1T-TaSe₂/monolayer PbI₂ / ML-r2SCAN+rVV10 with HSE06 band edges (remark: this method failed a lab check) / ΦBn 0.73 eV
Mg₂CuAu₅ (#55) / ML-r²SCAN / unscreened plasma frequency 7.14 eV
ordered CdTe₀.₇₅S₀.₂₅ (#31), interstitial sodium atom (Naᵢ) / an ML model of the study of a defect (r2SCAN, against HSE06's band edges) (remark: further charges may be stable) / energy of formation of the defect with the Fermi energy at the gap centre, in the growth limit that favours it 0.10 eV
BaSrIn2Se5 (Pbca), (001) surface, from the bulk band edges / ML-HSE / ionization energy 5.56 eV
a-GeSiSe (atomic ratio Ge:Si:Se = 4:16:80) / ML-r2SCAN+D3 (remark: a learned potential made the glass) / formation energy per atom (ΔEf) -0.18 eV per atom
P-4m2 Si3Ge(112) [diamond structure (110)] on R-3m SrSn2As2(0001) / ML-r2SCAN+rVV10 (remark: this method failed a lab check) / work per unit area to separate the interface into two free surfaces 0.83 J/m²
Pd₉AgBi₂ (#221) / ML-r²SCAN / predicted band-gap energy 0.00 eV
Ta₆Cu₈Be₁₅ (#225), (331) face / ML-RPBE / hydrogen adsorption energy calculated with the RPBE functional -1.00 eV
BeZn₄Cd₅Te₂Se₈ (#9) / ML-r2SCAN+rVV10 / formation energy per atom -0.71 eV per atom
SrAg₂Se₂F₈ (#2) / ML-r2SCAN+rVV10 / effective mass of a hole (m*h) 7.7 m_e
crystalline Hf₃TiC₄/amorphous HfSiO₄ / ML-r²SCAN (remark: a learned potential made the glass; this method failed a lab check) / effective work function of the metal on the dielectric 4.87 eV
Li(110) on LaPO4(001) (monazite structure) / ML-r2SCAN+rVV10 with HSE06 band edges / ΦBn 1.68 eV
NaCsH₂F₄ (#97) / ML-r²SCAN / CBM effective mass 0.51 m_e
NiAs2 on InP(110) / ML-r2SCAN with HSE06 band edges (remark: this method failed a lab check) / ΦBn 0.43 eV
crystalline Ti₃AlN₄/amorphous HfO₂, interfacial oxygen 4.5 nm⁻² / ML-r²SCAN (remark: a learned potential made the glass) / work of adhesion Wad for rigid separation 5.17 J/m²
VW2CTa4 (Pmm2) / ML-r²SCAN / predicted band-gap energy 0.00 eV
ScNbSi (Pnma) / ML-r2SCAN, quasi-harmonic to first order / direction-averaged linear expansion coefficient αL(300 K) computed with the r2SCAN functional 7.6 10⁻⁶/K
Mn in Ni at 400 K / ML-r²SCAN / GB segregation free energy -0.23 eV
LiAgSiF₆ (#163), (101̄0) face / ML-r2SCAN+rVV10 / ionization energy 6.31 eV
trigonal AlPO₄(0001) contacted by orthorhombic Pt₃Ge₂(001) / ML-r2SCAN+rVV10 with HSE06 band edges (remark: this method failed a lab check) / ΦBn 3.76 eV
KNi₂Ge₂ (#139) / ML-r²SCAN / formation energy per atom -0.19 eV per atom
Rh(111)/monolayer WSSe (Se side down) / ML-r2SCAN+rVV10 / work of adhesion W_adh for rigid separation 1.23 J/m²
AgMgAlF6 (P-31c), (11-23) surface, from the bulk band edges / ML-HSE / ionization energy 8.06 eV
triclinic CaGe₂O₅(100) contacted by rhombohedral Ti₅Al₂C₃(0001) / ML-r2SCAN+rVV10 with HSE06 band edges (remark: this method failed a lab check) / ΦBn 0.82 eV